(11$\bar{2}$0) NiPd$_3$As$_8$ surface [R$\bar{3}$] by ML-RPBE -> RPBE ΔE$_{ads}$(*C) 3.81 eV
Fm-3m BaS(100) on I23 Bi12GeO20(100) by ML-r²SCAN+rVV10 (remark: this method failed a lab check) -> work of separation 0.76 J/m²
W (110) in contact with rutile-structured GeO$_2$ (101) by ML-r²SCAN+rVV10 with HSE06 band edges -> n-type Schottky barrier height 0.50 eV
Fr$_6$LiW$_2$Br$_5$O$_7$ [P$\bar{1}$], at a temperature of 300 K by ML-r²SCAN -> lattice contribution to thermal conductivity in the isotopically pure limit 0.286 W/(m K)
amorphous Si60Mg27La13 oxynitride with 16% N by an ML model of a learned potential -> density ρ 3.26 g cm⁻³
CdV$_3$(Lu$_2$O$_7$)$_2$ [P2$_1$/c] by ML-r²SCAN+U -> CBM effective mass 9.2 m_e
Si/In$_{0.0625}$Al$_{0.3125}$Ga$_{0.625}$As heterostructure, coherently strained to (001)-oriented GaAs by ML-HSE06 + SOC (remark: this method failed a lab check) -> band offset VBM(Si) − VBM(In$_{0.0625}$Al$_{0.3125}$Ga$_{0.625}$As) 0.04 eV
SrAl$_4$Si$_4$As$_4$ [P31m] by ML-r²SCAN -> r2SCAN electronic dielectric constant 9.8
Pm-3m NbIr3(110) on Fm-3m BaF2(111), fit 2 by ML-r²SCAN+rVV10 with HSE06 band edges (remark: this method failed a lab check) -> n-type Schottky barrier height 2.62 eV
SrCu$_3$Ga$_2$ [P$\bar{3}$m1] by ML-r²SCAN -> orientation-averaged linear expansion coefficient α(300 K) 17.9 ppm/°C
a-TiTaO$_x$ (Ti:Ta = 62:38) by ML-r²SCAN+rVV10 (remark: a learned potential made the glass) -> modulus of elasticity 106 GPa
Sr$_4$CaCu$_2$ [P2$_1$/m] by ML-r²SCAN -> ħω_p 2.27 eV
Ba$_6$Ca$_2$Zn$_6$Si$_{18}$NiPt$_3$ [P$\bar{3}$m1] by ML-r²SCAN -> ħω_p 2.82 eV
P42/mnm ZnF2(100) on Pm-3m SrTiO3(110) by ML-r²SCAN+rVV10 with HSE06 band edges -> band offset VBM(ZnF$_2$) − VBM(SrTiO$_3$) -2.16 eV
Cd$_3$Ta/a-SiO$_2$ by ML-r²SCAN (remark: a learned potential made the glass; this method failed a lab check) -> effective work function (EWF) 3.79 eV
Ca6Sn2GeS12 [P63cm] by ML-r²SCAN+rVV10, quasi-harmonic to first order -> average linear CTE at 300 K (r2SCAN) 12.6 ppm/°C
Hf$_2$Th$_3$ZrN$_8$ [Pmma] by ML-r²SCAN -> estimated E$_{gap}$ 0.35 eV
NaSn$_2$Sb$_2$ [R3m] by ML-r²SCAN+rVV10 -> shear modulus G 14.2 GPa
a-BKSiO$_x$ (B:K:Si = 73:17:10) by ML-r²SCAN with HSE06's shift (remark: a learned potential made the glass; this method failed a lab check) -> estimated Tauc optical gap 7.22 eV
S$_5$CuHg$_3$ [I4mm] by ML-r²SCAN -> shear modulus G 14.5 GPa
RbK2VS4 [Ama2], vanadium on the K site by ML-r²SCAN with HSE06 band edges (remark: further charges may be stable) -> charge-state transition level (-1/0) referenced to the VBM 2.49 eV
interface between TaIr and AlN (10$\bar{1}$0) by ML-r²SCAN with HSE06 band edges (remark: this method failed a lab check) -> n-type Schottky barrier height 2.78 eV
(100) Cd$_2$SnSe$_4$ surface [I$\bar{4}$2m] by ML-r²SCAN -> surface formation energy 0.33 J/m²
Re$_2$BC [P$\bar{3}$m1], neutral vacant rhenium site, Re-rich growth conditions by ML-r²SCAN -> E$_{form}$ 4.06 eV